Machine-learning estimates, not calculations

Hf0.5Zr0.5O2 in hafnia's polar orthorhombic form, with Hf and Zr in alternate (001) planes, Cu replacing a Hf atom paired with a vacant Hf site by ML-estimated HSE06 (remark: shallow levels aren't counted) → transition level above valence band (-3/-4) 2.25 eV